Estimates for ideal, clean interfaces

Task: estimate the ML-r²SCAN+rVV10 result for Ti (10-10) deposited on Mo<sub>2</sub>C (111).
Answer: work of separation 5.21 J/m²

Q: What does ML-r²SCAN+rVV10 give for Zr<sub>2</sub>Si (101) deposited on AgGaS<sub>2</sub> (110) (remark: this method failed a lab check: work of separation)?
A: The work of separation is 2.26 J/m².

Q: What does ML-r²SCAN+rVV10 give for YZn (110) deposited on Sr<sub>2</sub>SnS<sub>4</sub> (010) (remark: this method failed a lab check: work of separation)?
A: The work of separation is 1.08 J/m².

Task: estimate the ML-r²SCAN+rVV10 result for fcc Co (111) deposited on CdTe (110) (remark: this method failed a lab check: work of separation).
Answer: work of separation 1.28 J/m²

Q: What does ML-r²SCAN+rVV10 give for Fm-3m Cu(100) on I-43d Sc4C3(110) (remark: this method failed a lab check: work of separation)?
A: The work of separation is 2.29 J/m².

Q: What does ML-r²SCAN+rVV10 give for BaMg<sub>2</sub>Sb<sub>2</sub> (0001) deposited on Cr<sub>2</sub>O<sub>3</sub> (0001)?
A: The work of separation is 2.58 J/m².

Task: estimate the ML-r²SCAN+rVV10 result for TiC (100) deposited on HoTe (100).
Answer: work of separation 1.37 J/m²

Task: estimate the ML-r²SCAN+rVV10 result for Mo<sub>3</sub>B<sub>2</sub> (201) deposited on NbAs (101).
Answer: work of separation 3.59 J/m²